| Compound | Theory | Interface energy per unit area [J m-2] |
|---|---|---|
| MgIn/3C-SiC(110) Schottky contact | ML-r2SCAN | 1.92 |
| CaSn3 on InGaAs2(001) | ML-r2SCAN | -0.12 |
| WSi2/CdSe(10-10) Schottky contact | ML-r2SCAN | 1.98 |
| TaB2/4H-SiC(0001) Schottky contact | ML-r2SCAN | 1.31 |
| RhPb2 on InP(001) | ML-r2SCAN | 0.54 |
| Na/6H-SiC(000-1) Schottky contact | ML-r2SCAN | 1.97 |
| Sc2Pt/Si(111) Schottky contact, with Se segregation | ML-r2SCAN | -0.42 |
| PdTe2/Ge(111) Schottky contact | ML-r2SCAN | 0.43 |
| ScAu/Ga2AsP(001) Schottky contact | ML-r2SCAN | -0.06 |
| LaTe/CdTe(110) Schottky contact | ML-r2SCAN | -0.28 |
| ScRu/CdZnTe2(001) Schottky contact | ML-r2SCAN | -0.30 |
| Ti2AlN/ZnO(0001) Schottky contact | ML-r2SCAN | -4.73 |